Estimated by a model fitted to DFT

Crystal & Case & Theory & Pair binding energy (Ti_B(+1) + v_B(0) → Ti_B–v_B(+1)) [eV] \\
\hline
bulk hexagonal BN & boron vacancy beside titanium at a boron site & ML-predicted HSE06 & 2.42 \\